# Properties predicted by machine learning

Task: estimate the ML-DFT-r2SCAN result for amorphous CaTiLaB (atomic ratio Ca:Ti:La:B = 67:21:6:6) (remark: a learned potential made the glass).
Answer: dens. 2.1 g/cc

Q: What does ML-DFT-r2SCAN give for amorphous Zr81P12B7 (remark: a learned potential made the glass)?
A: The dens. is 6.3 g/cc.

Q: What does ML-r²SCAN+rVV10 give for melt-quenched amorphous ZrO₂–Bi₂O₃–Y₂O₃–HfO₂ (74.4 mol% ZrO₂, 18.9 mol% Bi₂O₃, 3 mol% Y₂O₃, 3.7 mol% HfO₂) (remark: a learned potential made the glass)?
A: The dens. is 6.7 g/cc.

Q: What does ML-r²SCAN+rVV10 give for amorphous Zr–Hf–Si–Mg–O–N (18.2 at.% Zr, 12.7 at.% Hf, 5.1 at.% Si, 3.6 at.% Mg, 30.2 at.% O and 30.2 at.% N) (remark: a learned potential made the glass)?
A: The dens. is 6.6 g/cc.

Task: estimate the ML-r²SCAN+rVV10 result for amorphous GeAsTeSe (atomic ratio Ge:As:Te:Se = 19:26:19:36) (remark: a learned potential made the glass).
Answer: dens. 4.7 g/cc

Task: estimate the ML-r²SCAN+rVV10 result for amorphous Hf74Zr13Al13 oxide (remark: a learned potential made the glass).
Answer: dens. 8.4 g/cc

Task: estimate the ML-r²SCAN+rVV10 result for amorphous Si–Al–O–N (35.6 at.% Si, 1.1 at.% Al, 44.3 at.% O and 19 at.% N) (remark: a learned potential made the glass).
Answer: dens. 2.5 g/cc

Q: What does ML-DFT-r2SCAN give for amorphous Ta68B14Ga10La8 (remark: a learned potential made the glass)?
A: The dens. is 13.4 g/cc.